Approximate values from a learned model for known or invented materials (not first-principles results)

ML-r²SCAN predicts that 71.8ZnO–15.4La2O3–12.8Ta2O5 glass (mol%) (remark: a learned potential made the glass) has an ε(0) of 18.8. ML-r²SCAN gives 24.2In2O3–44.7SnO2–31.1WO3 glass (mol%) (remark: a learned potential made the glass) an ε(0) of 14.9. ML-r²SCAN gives 39.7La2O3–32.8P2O5–17.2HfO2–10.3MgO glass (mol%) (remark: a learned potential made the glass) an ε(0) of 14.4. ML-r²SCAN gives 53.4TeO2–24.2Bi2O3–22.4SnO2 glass (mol%) (remark: a learned potential made the glass) an ε(0) of 22.0. ML-r²SCAN predicts that 67.5ZnO–20.5Ga2O3–12GeO2 glass (mol%) (remark: a learned potential made the glass) has an ε(0) of 11.8. ML-r²SCAN predicts that amorphous Ag81Hf19 oxynitride with 55% N (remark: a learned potential made the glass) has an ε(0) of 19.8. ML-r²SCAN gives amorphous Al68Ir25Ti7 oxide (remark: a learned potential made the glass) an ε(0) of 11.0. ML-r²SCAN gives 38.5WO3–36.4BaO–18.2SiO2–7La2O3 glass (mol%) (remark: a learned potential made the glass) an ε(0) of 11.4. ML-r²SCAN predicts that amorphous Zr58Al25La17 oxynitride with 45% N (remark: a learned potential made the glass) has an ε(0) of 23.8. ML-r²SCAN predicts that amorphous B94Hf6 oxide (remark: a learned potential made the glass) has an ε(0) of 4.12. ML-r²SCAN gives 21.6In2O3–39.2SnO2–13.5Ga2O3–25.7ZnO glass (mol%) (remark: a learned potential made the glass) an ε(0) of 14.7. ML-r²SCAN predicts that Si0.93B0.07O1.793N0.114 glass (remark: a learned potential made the glass) has an ε(0) of 3.95. ML-r²SCAN predicts that Ge35Te7Se58 glass (remark: a learned potential made the glass) has an ε(0) of 11.1. ML-r²SCAN gives 77La2O3–23B2O3 glass (mol%) (remark: a learned potential made the glass) an ε(0) of 22.4. ML-r²SCAN predicts that amorphous B60Sr36Si4 oxynitride with 8% N (remark: a learned potential made the glass) has an ε(0) of 8.1. ML-r²SCAN gives 85.7TiO2–5.8Al2O3–8.5MgO glass (mol%) (remark: a learned potential made the glass) an ε(0) of 26.4. ML-r²SCAN predicts that 60Al2O3–20Ga2O3–20In2O3 glass (mol%) (remark: a learned potential made the glass) has an ε(0) of 10.5. ML-r²SCAN gives 70.8SiO2–25SrO–4.2Al2O3 glass (mol%) (remark: a learned potential made the glass) an ε(0) of 6.55. ML-r²SCAN gives 84.4GeO2–15.6Na2O glass (mol%) (remark: a learned potential made the glass) an ε(0) of 7.44. ML-r²SCAN predicts that 39.7La2O3–41.3SiO2–19Al2O3 glass (mol%) (remark: a learned potential made the glass) has an ε(0) of 15.3. ML-r²SCAN gives 77PbO–17GeO2–6HfO2 glass (mol%) (remark: a learned potential made the glass) an ε(0) of 18.7. ML-r²SCAN predicts that amorphous Sn41Ge35In24 oxide (remark: a learned potential made the glass) has an ε(0) of 12.8. ML-r²SCAN predicts that Si0.74Al0.26O0.478N0.928 glass (remark: a learned potential made the glass) has an ε(0) of 8.0. ML-r²SCAN predicts that amorphous Hf49Al42Zr5S4 oxynitride with 33% N (remark: a learned potential made the glass) has an ε(0) of 17.1. ML-r²SCAN predicts that amorphous Ge34Sb22Se44 (remark: a learned potential made the glass) has an ε(0) of 23.7. ML-r²SCAN gives 36WO3–35ZnO–29SiO2 glass (mol%) (remark: a learned potential made the glass) an ε(0) of 8.2. ML-r²SCAN predicts that Ge28Sb18Se27Te27 glass (remark: a learned potential made the glass) has an ε(0) of 29.2. ML-r²SCAN gives Ge29As11Zn5S55 glass (remark: a learned potential made the glass) an ε(0) of 10.1. ML-r²SCAN gives amorphous Zn69Si22W9 oxide (remark: a learned potential made the glass) an ε(0) of 10.7. ML-r²SCAN predicts that amorphous Si46Y36Al18 oxynitride with 37% N (remark: a learned potential made the glass) has an ε(0) of 12.0. ML-r²SCAN gives Hf0.54La0.25Al0.15Zr0.06O0.43N0.913 glass (remark: a learned potential made the glass) an ε(0) of 24.0. ML-r²SCAN predicts that amorphous Ti53Si26Ta21 oxide (remark: a learned potential made the glass) has an ε(0) of 15.5.